Estimates, from a fitted model

# ML-estimated band gap [eV]; ML-estimated average atomic volume [Å³]; ML-estimated Debye temperature [K]; ML-estimated linear coefficient of thermal expansion [10⁻⁶/K]; ML-estimated static dielectric constant ε_s
MgCu3BrO6F is 2.36, 13.9, 326, 16.7, 7.7
Pr6Ta0.05Mo0.95O12 is 2.91, 15.2, 380, 9.4, 26
Pd0.2Pb0.8Br2 is 2.10, 31, 118, 27.9, 16
Pb0.46Sr0.54Se is 1.43, 30, 206, 16.4, 35
Ge0.07Sn0.93O2 is 3.84, 11.6, 555, 4.4, 13
Ni6S5O is 0.63, 13.5, 372, 13.8, 15
EuGa0.1Y1.9O4 is 2.83, 15.0, 409, 8.8, 15
CuGaS1.2Se0.8 is 2.11, 19.9, 307, 9.0, 10
LiFe3Cl2O4 is 2.00, 14.5, 350, 14.3, 11
S0.3Sb2Se2.7 is 1.17, 27, 177, 19.6, 90
InZnO3 is 2.99, 12.0, 428, 8.1, 11
TeV2CrO7 is 2.16, 13.2, 391, 7.8, 10
Ru0.99Pt0.01S1.92 is 1.37, 14.6, 542, 7.1, 17
Tm3TbS6 is 2.21, 22, 278, 11.0, 17
Sn0.06Pd1.94O3 is 0.78, 11.2, 381, 8.8, 17
AlCsS6Sn2 is 2.81, 27, 211, 14.5, 10
PbBi0.1Sb1.9Te4 is 0.24, 32, 165, 18.2, 260
In2Ba3P4 is 1.34, 30, 238, 11.9, 17
Lu0.82Tb0.18AsO4 is 5.56, 12.8, 424, 5.1, 9
Na2B3As0.9Nb0.1O8 is 4.42, 11.4, 475, 18.0, 6.4
Ca3PbSn2O6 is 2.47, 16.9, 290, 12.3, 16
Cs2SnI3.14Cl2.86 is 1.91, 38, 110, 40.4, 7.5
CaW0.9Mo0.1O4 is 4.52, 13.0, 342, 13.0, 11
Ga2Se1.2S0.8O7 is 4.88, 13.2, 341, 14.7, 8